amorphous Si51Ge8Se41 by an ML model of a learned potential -> ρ_mass 3.46 g/cc
glassy Si24.5Y12.3Sc2.8O38.1N22.4 by an ML model of a learned potential -> ρ_mass 3.65 g/cc
glassy Si24.1Sc8.8La3.6O57.2N6.4 by an ML model of a learned potential -> ρ_mass 3.12 g/cc
glassy Al41.2La2.6O37.1N19.1 by an ML model of a learned potential -> ρ_mass 3.33 g/cc
amorphous Ga29Ge12Se59 by an ML model of a learned potential -> ρ_mass 4.50 g/cc
glassy germanium-arsenic-antimony-tellurium-selenium (13 at.% Ge, 32 at.% As, 10 at.% Sb, 30 at.% Te and 15 at.% Se) by an ML model of a learned potential -> ρ_mass 5.07 g/cc
amorphous As11Sb4Te62Se23 by an ML model of a learned potential -> ρ_mass 5.42 g/cc
amorphous As41Ge10Al7S42 by an ML model of a learned potential -> ρ_mass 3.39 g/cc
glassy Si29.9Sc7.5O45.7N16.9 by an ML model of a learned potential -> ρ_mass 2.73 g/cc
amorphous As22Si13S65 by an ML model of a learned potential -> ρ_mass 2.33 g/cc
glassy arsenic-selenium-sulfur (44 at.% As, 12 at.% Se and 44 at.% S) by an ML model of a learned potential -> ρ_mass 3.34 g/cc
glassy germanium-arsenic-tellurium-selenium (33 at.% Ge, 40 at.% As, 13 at.% Te and 14 at.% Se) by an ML model of a learned potential -> ρ_mass 4.87 g/cc
glassy germania by an ML model of a learned potential -> ρ_mass 3.11 g/cc
amorphous Si39Ge22Te39 by an ML model of a learned potential -> ρ_mass 4.43 g/cc
glassy Ge16.6Ta15.3O61.3N6.8 by an ML model of a learned potential -> ρ_mass 5.22 g/cc
amorphous Si57La23Al20 oxynitride with 40% N by an ML model of a learned potential -> ρ_mass 3.84 g/cc